Fm-3m Tl2PtCl6(111) on Pn-3m Cu2O(111) / ML-r²SCAN+rVV10 (remark: this method failed a lab check) / work of separation 0.73 J/m²
Ba₂LaTi₃H₃O₆ (P3̄m1) / ML-r²SCAN / plasma frequency 1.76 eV
P63/mmc MoSe2(0001) on Fm-3m BaS(100) / ML-r²SCAN+rVV10 with HSE06 band edges / valence offset (film less substrate) 0.01 eV
ScOF (Pnma), at 300 K / ML-r²SCAN+rVV10 / isotopically pure lattice thermal conductivity 6.5 W/(m K)
ScPtTe (Cmcm) / ML-r²SCAN / phonon-limited resistivity at 300 K 49 μΩ cm
Zn2Ge2SbAs3 (C2) / ML-r²SCAN / static permittivity 16.8
Ni₂PdPt (P4/mmm) / ML-r²SCAN / energy of formation -0.05 eV/atom
Ge₃SbTe₂ (Fmmm) / ML-r²SCAN / plasma frequency 5.81 eV